Estimated by a model fitted to DFT

When Al on the C site paired with a C vacancy in rock-salt TaC is calculated with ML-estimated r2SCAN, the energy barrier for diffusion (excluding formation) is 4.01 eV.

When the -1 state of As_O + V_O complex in TiO2 [P42/mnm] (rutile) is calculated with estimated r2SCAN, the migration energy is 2.52 eV.

We ran surrogate r2SCAN on Ag atom at an interstitial site with charge +2 in HfSiO4 [I41/amd] (zircon-type) and found that its migration barrier is 0.27 eV.

When a complex of silicon replacing an arsenic atom and interstitial potassium in cubic BAs is calculated with ML-predicted HSE06, the stabilization energy of the pair in Si_As(-1) + K_i(+1) → Si_As–K_i(0) is 0.62 eV.

When a K atom at an interstitial site next to interstitial Li in ZnTe [F-43m] is calculated with ML-HSE06 (remark: shallow levels aren't counted), the +2/0 level relative to the VBM is 2.19 eV.

We ran ML-estimated r2SCAN on the interstitial Sb atom in charge state +1 in rock-salt MgO and found that its energy barrier for diffusion (excluding formation) is 1.05 eV.

We ran ML-predicted HSE06 on the Y-on-Ga substitution in the first coordination shell of C substituting for As in zinc-blende GaAs and found that its binding energy of the complex formed via C_As(-1) + Y_Ga(0) → C_As–Y_Ga(-1) is 0.31 eV.

When the nearest-neighbour configuration of the W-on-Zr substitution and the Ca-on-Zr substitution in monoclinic ZrO2 is calculated with ML-HSE06 (remark: shallow levels aren't counted), the -1/-2 thermodynamic level (from VBM) is 3.97 eV.